A fitted model's guesses for materials that may not exist (not simulated directly):

Calculations on Ni3ZnAs3Sc (R-3m) with ML-DFT-r2SCAN yield an estimated E_gap of 0.00 eV. Calculations on HgSnS3 (C2221) with ML-r2SCANh yield an estimated E_gap of 1.98 eV. Calculations on Ba3W3Se4S8 (P-1) with ML-vdW-DF3-opt2 yield an estimated E_gap of 1.00 eV. With ML-DFT-r2SCAN, we obtain for In3Ga8Tc4Pd (Pm) an estimated E_gap of 0.00 eV. Calculations on SiAg3AsPS6 (Pnma) with ML-r2SCAN+rVV10 yield an estimated E_gap of 1.22 eV. Calculations on Fe63Cu (Fmm2) with ML-DFT-r2SCAN yield an estimated E_gap of 0.00 eV. Calculations on InBr3 (C2/m) with ML-r2SCAN+rVV10 yield an estimated E_gap of 3.10 eV. Calculations on Ba2Ga3Pd4Si (P-4m2) with ML-DFT-r2SCAN yield an estimated E_gap of 0.00 eV.